Machine-learning estimates, not calculations

Q: What does ML-predicted HSE06 give for Ta on Hf's site next to interstitial Co in monoclinic HfO2 (space group P21/c)?
A: The pairing energy for (Ta(Hf)–Co(i))^-2 from Ta(Hf)^-1 + Co(i)^-1 (energy released on pairing) is 0.32 eV.

Task: estimate the surrogate HSE06 result for Se on O's site next to interstitial Cu in α-Al2O3 (space group R-3c).
Answer: pairing energy for p-type limit, EF = Ev (energy released on pairing) -1.87 eV

Q: What does surrogate HSE06 give for a complex of the lithium interstitial and a nitrogen interstitial in wurtzite gallium nitride?
A: The pairing energy for (Li(i)–N(i))^+1 from Li(i)^+1 + N(i)^0 (energy released on pairing) is 0.52 eV.

Q: What does ML-estimated HSE06 give for a complex of a germanium dopant on a silicon site and a germanium dopant on a silicon site in 3C-silicon carbide?
A: The pairing energy for n-type limit, EF = Ec (energy released on pairing) is -0.06 eV.

Q: What does estimated HSE06 give for Ti on Al's site next to interstitial Be in wurtzite AlN (space group P63mc)?
A: The pairing energy for (Ti(Al)–Be(i))^+1 from Ti(Al)^+1 + Be(i)^0 (energy released on pairing) is 1.37 eV.

Task: estimate the estimated HSE06 result for a complex of a substitutional nitrogen impurity and the vanadium interstitial in diamond cubic silicon (space group Fd-3m).
Answer: pairing energy for (N(Si)–vanadium(i))^0 from N(Si)^-1 + vanadium(i)^+1 (energy released on pairing) 2.27 eV

Q: What does estimated HSE06 give for Ta on Ge's site next to interstitial vanadium (V, which isn't a vacancy) in diamond-cubic Ge (space group Fd-3m)?
A: The pairing energy for (Ta(Ge)–vanadium(i))^0 from Ta(Ge)^+1 + vanadium(i)^0 + e⁻ (energy released on pairing) is 0.56 eV.

Q: What does ML-HSE06 give for a complex of an antimony dopant on a tungsten site and a tin dopant on a tungsten site in 2H-tungsten diselenide (space group P63/mmc)?
A: The pairing energy for EF = Ev + Eg/2 (energy released on pairing) is -0.46 eV.

Task: estimate the ML-predicted HSE06 result for a complex of a scandium dopant on a tungsten site and a zirconium dopant on a tungsten site in 2H-tungsten disulfide.
Answer: pairing energy for neutral defects (energy released on pairing) 0.21 eV

Q: What does ML-estimated HSE06 give for a complex of a germanium dopant on a calcium site and a nitrogen dopant on a fluorine site in fluorite calcium fluoride?
A: The pairing energy for (Ge(Ca)–N(F))^+3 from Ge(Ca)^+2 + N(F)^+1 (energy released on pairing) is 0.56 eV.

Q: What does surrogate HSE06 give for a complex of a molybdenum dopant on a gallium site and a gallium interstitial in monoclinic gallium oxide?
A: The pairing energy for Fermi level at the host's own trapped hole's level (energy released on pairing) is -2.8 eV.

Task: estimate the ML-HSE06 result for a complex of a gallium dopant on a phosphorus site and a silicon dopant on an indium site in zinc-blende indium phosphide.
Answer: pairing energy for p-type limit, EF = Ev (energy released on pairing) 0.01 eV

Q: What does ML-predicted HSE06 give for a complex of a gallium dopant on a zirconium site and a zinc dopant on a zirconium site in monoclinic zirconia (space group P21/c)?
A: The pairing energy for (Ga(Zr)–Zn(Zr))^-1 from Ga(Zr)^-1 + Zn(Zr)^0 (energy released on pairing) is 0.94 eV.

Q: What does surrogate HSE06 give for a complex of an aluminum dopant on a zirconium site and the cobalt interstitial in HfZrO4 (HZO) (space group Pc) (ordered arrangement of the alloy atoms)?
A: The pairing energy for (Al(Zr)–Co(i))^0 from Al(Zr)^-1 + Co(i)^+1 (energy released on pairing) is 0.74 eV.

Task: estimate the surrogate HSE06 result for a complex of an iodine dopant on an oxygen site and the cobalt interstitial in rutile germanium dioxide.
Answer: pairing energy for (I(O)–Co(i))^0 from I(O)^+1 + Co(i)^+1 + 2 e⁻ (energy released on pairing) -0.06 eV

Q: What does surrogate HSE06 give for a complex of a fluorine dopant on an oxygen site and a sulfur dopant on an oxygen site in alpha-quartz silica?
A: The pairing energy for n-type limit, EF = Ec (energy released on pairing) is 0.72 eV.